These calculated values have been blurred a little, so none is exact

At the approximate HSE06 level, a complex of Ge replacing a Zr atom and a Nb atom occupying a Zr site in monoclinic ZrO2 shows a charge-conserving binding energy for Ge_Zr(0) + Nb_Zr(+1) → Ge_Zr–Nb_Zr(+1) of 0.46 eV. According to approximate HSE06, C on the O sublattice with the C_O substitutional defect as its nearest neighbour in Hf0.5Zr0.5O2 in hafnia's polar orthorhombic form, with Hf and Zr in alternate (001) planes (remark: the host may rearrange around C_O–C_O(+8); C_O–C_O(+8) may not be converged; the host may rearrange around C_O–C_O(+6); C_O–C_O(+6) may not be converged; a level of C_O–C_O may be missing) has a ε(+8/+6) referenced to the valence band edge of 1.27 eV. According to approximate HSE06, the first-neighbour pair formed by Ba occupying one Hf site and substitutional La on the Hf site in monoclinic HfO2 (remark: the host may rearrange around Ba_Hf–La_Hf(0); the host may rearrange around Ba_Hf–La_Hf(-1)) has a E(0/-1) − E_VBM of 0.92 eV. At the approximate HSE06 level, the N_C-V_Si pair in 4H-SiC (space group P63mc) (remark: N_C–v_Si can rearrange into a lower defect; v_Si(-4) may not be converged; v_Si can rearrange into a lower defect) shows a pair binding energy at total charge -3 of 3.71 eV. At the approximate HSE06 level, interstitial Pd atoms, q = +2 in rutile GeO2 shows a migration barrier (along [0 0 1]) of 0.91 eV. According to approximate HSE06, the V_Ga-H_i complex in InGaZnO4 (space group P2/m) (an ordered alloy) (remark: the host may rearrange around v_Ga–H_i(+1); the host may rearrange around v_Ga(0); v_Ga can rearrange into a lower defect) has a complex binding energy with E_F at the valence band's top of 1.47 eV. According to approximate HSE06, the first-neighbour pair formed by one N atom in place of a host O atom and Hf substituting for Ga in β-Ga2O3 has a reaction energy gain for Hf_Ga(+1) + N_O(+1) → Hf_Ga–N_O(+2) of -1.1 eV. According to approximate HSE06, interstitial boron diffusion in SnO (space group P4/nmm) (tetragonal, charge +1) (remark: r2SCAN's barrier changed by +0.57 eV from the smaller supercell to the larger, so it may not be converged in the cell's size) has a rate-limiting migration barrier (within the (0 0 1) plane) of 1.48 eV. According to approximate HSE06, Ge at a site normally held by Al adjacent to the O monovacancy in α-Al2O3 (remark: Ge_Al–v_O can rearrange into a lower defect) has a transition level above valence band (0/-1) of 5.84 eV. At the approximate HSE06 level, the Mn_Ga-N_i complex in hexagonal GaN shows a binding energy of the complex formed via Mn_Ga(+1) + N_i(+1) → Mn_Ga–N_i(+2) of 0.73 eV. According to approximate HSE06, the Ge_Si-O_i complex in α-quartz SiO2 has a +2/+1 thermodynamic level below the CBM of 6.69 eV. At the approximate HSE06 level, the silicon vacancy beside a B_Si substitution in c-Si (remark: the host may rearrange around v_Si(-2)) shows a binding energy with the Fermi level at the conduction band's bottom of -0.49 eV. According to approximate HSE06, germanium in place of one silicon atom paired with a nitrogen vacancy in beta-Si3N4 has a -1/-2 level, VBM-referenced of 4.78 eV. At the approximate HSE06 level, a complex of a B_Al substitution and a Ge_Al substitution in wurtzite AlN shows a binding energy with the Fermi level at the valence band's top of -0.37 eV. At the approximate HSE06 level, Zn on the Ga sublattice and one H atom in an interstitial position on neighbouring sites in zinc-blende GaAs (space group F-43m) (remark: at or just beyond a band edge in HSE06) shows a transition level for 0/-2 relative to the VBM of 1.54 eV. At the approximate r2SCAN level, Ag(Ta) diffusing via V(Ta) in WC-type TaN shows a migration barrier (within the (0 0 1) plane) of 3.19 eV. According to approximate r2SCAN, diffusing W interstitials in the +2 charge state in BN (hexagonal, unpaired electrons: 2) has a hopping barrier for long-range diffusion (within the (0 0 1) plane) of 2.28 eV. At the approximate HSE06 level, Fe_i in charge state +3 in Y3Al5O12 (space group Ia-3d) (garnet, unpaired electrons: 5) shows a migration energy (in all three dimensions) of 0.86 eV. At the approximate HSE06 level, a Hf atom occupying a La site next to a missing O atom in A-La2O3 (remark: a level of v_O(-1) may be missing) shows an energy released by the reaction Hf_La(-1) + v_O(-1) → Hf_La–v_O(-2) of 0.27 eV. At the approximate HSE06 level, the nearest-neighbour configuration of the S_C substitutional defect and a single O atom replacing C in diamond shows a E(+2/+1) − E_VBM of 0.86 eV.